amorphous Si0.67Zr0.12Y0.11Na0.1O1.8 was studied in ML-r2SCAN+rVV10 (remark: a learned potential made the glass), where its density equals 2.97 g/cm³.
amorphous Te0.45Se0.38Zr0.17 was studied in ML-r2SCAN+rVV10 (remark: a learned potential made the glass), where its density equals 5.20 g/cm³.
Within ML-r2SCAN+rVV10, amorphous Ta0.63Sc0.2Ti0.13La0.04O2.19 (remark: a learned potential made the glass) is found to have a density of 6.74 g/cm³.
Within ML-r2SCAN+rVV10, amorphous Sc87Ge13 oxide (remark: a learned potential made the glass) is found to have a density of 3.97 g/cm³.
amorphous Al0.87Co0.13 was studied in ML-r2SCAN (remark: a learned potential made the glass), where its density equals 3.62 g/cm³.
amorphous Fe0.62Ti0.25B0.13 was studied in ML-r2SCAN (remark: a learned potential made the glass), where its density equals 6.56 g/cm³.
amorphous Hf0.55Ti0.33Si0.12Ox was studied in ML-r2SCAN+rVV10 (remark: a learned potential made the glass), where its density equals 6.86 g/cm³.
amorphous La0.5Zr0.32Hf0.18O1.75 was studied in ML-r2SCAN+rVV10 (remark: a learned potential made the glass), where its density equals 6.54 g/cm³.
Within ML-r2SCAN+rVV10, amorphous As0.5Ge0.38Sb0.12 (remark: a learned potential made the glass) is found to have a density of 5.24 g/cm³.
amorphous Sb75Ta25 oxide was studied in ML-r2SCAN+rVV10 (remark: a learned potential made the glass), where its density equals 6.25 g/cm³.
Within ML-r2SCAN+rVV10, amorphous strontium calcium oxynitride (Ca/(Sr+Ca) = 0.13, N/(N+O) = 0.52) (remark: a learned potential made the glass) is found to have a density of 3.95 g/cm³.
amorphous Zr41Hf31La23Si5 oxide was studied in ML-r2SCAN+rVV10 (remark: a learned potential made the glass), where its density equals 6.72 g/cm³.
Within ML-r2SCAN+rVV10, amorphous Sb-S-Te (40 at.% S and 10 at.% Te, balance Sb) (remark: a learned potential made the glass) is found to have a density of 4.83 g/cm³.
Within ML-r2SCAN, amorphous Zr0.62Ni0.17B0.11Ta0.1 (remark: a learned potential made the glass) is found to have a density of 7.66 g/cm³.
Within ML-r2SCAN+rVV10, amorphous P81Fe19 oxide (remark: a learned potential made the glass) is found to have a density of 2.86 g/cm³.
Within ML-r2SCAN+rVV10, amorphous Ti0.77B0.23O1.89 (remark: a learned potential made the glass) is found to have a density of 3.52 g/cm³.
amorphous Sn64In27Fe9 oxide was studied in ML-r2SCAN+rVV10 (remark: a learned potential made the glass), where its density equals 6.59 g/cm³.
Within ML-r2SCAN+rVV10, amorphous Se46Ge37Sr17 oxide (remark: a learned potential made the glass) is found to have a density of 4.24 g/cm³.
amorphous Ta48Ga30Zn22 oxide was studied in ML-r2SCAN+rVV10 (remark: a learned potential made the glass), where its density equals 6.74 g/cm³.
Within ML-r2SCAN+rVV10, amorphous Bi0.82Sr0.18O1.41 (remark: a learned potential made the glass) is found to have a density of 7.58 g/cm³.
amorphous Te0.66Ge0.18Sn0.16 was studied in ML-r2SCAN+rVV10 (remark: a learned potential made the glass), where its density equals 5.72 g/cm³.
amorphous Ge0.35Te0.27Sb0.21Se0.17 was studied in ML-r2SCAN+rVV10 (remark: a learned potential made the glass), where its density equals 5.44 g/cm³.
amorphous Fe0.72B0.14Si0.08Zr0.06 was studied in ML-r2SCAN (remark: a learned potential made the glass), where its density equals 7.09 g/cm³.
amorphous Te0.6Pb0.25Sb0.15 was studied in ML-r2SCAN+rVV10 (remark: a learned potential made the glass), where its density equals 6.45 g/cm³.
amorphous silicon magnesium boron oxynitride (Mg/(Si+Mg+B) = 0.13, B/(Si+Mg+B) = 0.07, N/(N+O) = 0.35) was studied in ML-r2SCAN+rVV10 (remark: a learned potential made the glass), where its density equals 2.61 g/cm³.
amorphous K58La28Zr14 oxide was studied in ML-r2SCAN+rVV10 (remark: a learned potential made the glass), where its density equals 4.36 g/cm³.
Within ML-r2SCAN+rVV10, amorphous Sr0.93Si0.07O1.07 (remark: a learned potential made the glass) is found to have a density of 4.37 g/cm³.
Within ML-r2SCAN, amorphous W0.56Si0.44 (remark: a learned potential made the glass) is found to have a density of 12.99 g/cm³.
amorphous zinc lanthanum oxynitride (La/(Zn+La) = 0.35, N/(N+O) = 0.13) was studied in ML-r2SCAN+rVV10 (remark: a learned potential made the glass), where its density equals 5.93 g/cm³.
amorphous Ti0.53Ba0.26B0.21O1.64 was studied in ML-r2SCAN+rVV10 (remark: a learned potential made the glass), where its density equals 4.13 g/cm³.
amorphous In0.94Al0.06Ox was studied in ML-r2SCAN+rVV10 (remark: a learned potential made the glass), where its density equals 6.71 g/cm³.
amorphous Se0.59Ge0.28In0.13 was studied in ML-r2SCAN+rVV10 (remark: a learned potential made the glass), where its density equals 4.84 g/cm³.